Surrogate-model predictions for real and hypothetical materials (not calculations):

Formula	Symmetry	Theory	Estimated VBM–CBM gap [eV]
CoBe2Si3	I4cm	ML-r2SCAN meta-GGA	0.00
Ba2Al2S5	Aea2	ML-r2SCAN meta-GGA	3.42
Y6NiBi2	P-62m	ML-r2SCAN meta-GGA	0.00
TlAg3ZrTe4	P-43m	ML-r2SCAN+rVV10	1.79
SiAu2O5	C2/c	ML-r2SCAN+rVV10	1.21
Ca2Zn4As3P	P-4m2	ML-r2SCAN meta-GGA	0.53
CaMo9RuN13	P4_2/mmc	ML-r2SCAN+rVV10	0.00
Y4TaVZnCdS12	I4_1/amd	ML-r2SCAN+rVV10	0.33